Please note that all values here are machine-learned estimates of the indicated method's results, not actual calculations or measurements. Some random noise has been added.

According to ML-r2SCAN+rVV10, the interfacial work of separation (both surfaces relaxed, impurity retained by the one that binds it more strongly) for Pt(001) on corundum-type In2O3(0001) with 12.1 S atoms per square nanometre trapped beneath the film (remark: this method failed a lab check: a work of adhesion's change between two substrates) equals about 0.39 J/m².
Q: What is the ML-r2SCAN relaxed work of separation for Pt(001) on RuO2(100) (rutile structure) with an amount of Mg equivalent to 0.18 ML trapped beneath the film (remark: not checked against measurements)? A: 1.69 J/m².
At the ML-r2SCAN+rVV10 level, the work of separation for the Nb(110)/Ti-ended Ti5Si3(0001) (Mn5Si3 structure) junction incorporating B at 10.5 atoms per nm² (remark: this method has passed no lab check, and failed one on pairs that react) is 4.7 J/m².
We report the ML-r2SCAN relaxed work of separation (cost per unit area of detaching the film, with the impurity on the more favourable face) for Y(0001) on polar orthorhombic hafnia-type HfO2(210) with 1.00 ML of N where the two meet (remark: not checked against measurements) as 2.2 J/m².
If ML-r2SCAN+rVV10 is used for Na(110) bonded to TiO2-ended cubic perovskite-type SrTiO3(001) with an amount of H equivalent to 1.44 ML in between (remark: this method failed a lab check: a work of adhesion's change between two substrates), the resulting relaxed work of separation (cost per unit area of detaching the film, with the impurity on the more favourable face) is 1.1 J/m².
Evaluating the interfacial work of separation for a layer of Fe(110) on a substrate of Pt-ended PtCoO2(0001) (delafossite structure) with 1/4 ML of F sandwiched between them (remark: not checked against measurements) with ML-r2SCAN gives about 2.9 J/m².
When the Os(0001)-on-C-ended tungsten carbide-type WC(0001) interface carrying O impurities at 6.8e14 cm⁻² (remark: this method has passed no lab check, and failed one on pairs that react) is treated with ML-r2SCAN+rVV10, the film-substrate work of separation (including relaxation, with the impurity remaining on the surface where it is more stable) is 1.5 J/m2.
This section concerns the Ta(110)/N-ended Ta2N(11-21) (ε-Fe2N structure) junction incorporating 1 ML of C (remark: not checked against measurements), whose relaxed interfacial work of separation in ML-r2SCAN is 1.4 J/m².
Next is the Re(0001)-on-wurtzite-type AlN(11-20) interface carrying 0.31 ML of C (remark: this method failed its lab check), where ML-r2SCAN+rVV10 puts the relaxed work of adhesion at 2.33 J/m².
The short answer is that the ML-r2SCAN separation energy per unit area (after relaxation, impurity kept on the side that minimizes the energy) for In(101)/Al-ended Ti2AlN(0001) (211 MAX structure) with H at a dose of 4.4e14 cm^-2 between film and substrate (remark: not checked against measurements) is 0.83 J/m2.
The entry for the Mo(110)/W2C(111) (ζ-Fe2N structure) interface after the addition of 4.1 Cr atoms per square nanometre (remark: this method has passed no lab check, and failed one on pairs that react) records the ML-r2SCAN+rVV10 relaxed film-substrate work of separation as 5.2 J/m2.
For a system consisting of a layer of Pb(111) on a substrate of Nb-ended aluminium diboride-type NbB2(0001) with 8.0 B atoms per square nanometre sandwiched between them (remark: not checked against measurements), the ML-r2SCAN relaxed work of separation (cost per unit area of detaching the film, with the impurity on the more favourable face) is 1.6 J/m2.
In the case of the K(110)/Ni2Si(100) (Co2Si structure) stack with 1.0e15 atoms/cm² of N between the layers (remark: not checked against measurements), the interfacial work of separation (both surfaces relaxed, impurity retained by the one that binds it more strongly) from ML-r2SCAN is 1.0 J/m2.
